A fitted model's guesses for materials that may not exist (not calculations).

[ML-r2SCAN] a-SiO₂/a-HfO₂ interface with Ac–Li oxide interlayer (cation ratio 75:25) (remark: a learned potential made the glass; this method failed a lab check; the HfO2 is largely crystalline): ΔVth = -0.701 V
[ML-r2SCAN] amorphous SiO2/HfO2 with an oxide layer of 75% Pm and 25% Zr (remark: a learned potential made the glass; this method failed a lab check; the HfO2 is largely crystalline): ΔVth = -0.441 V
[ML-r2SCAN] a-SiO₂/a-HfO₂ interface with Tb–P oxide interlayer (cation ratio 75:25) (remark: a learned potential made the glass; this method failed a lab check; the HfO2 is largely crystalline): ΔVth = -0.359 V
[ML-r2SCAN] a-SiO₂/a-HfO₂ interface with V–Te oxide interlayer (cation ratio 75:25) (remark: a learned potential made the glass; this method failed a lab check; the HfO2 is largely crystalline): ΔVth = -0.474 V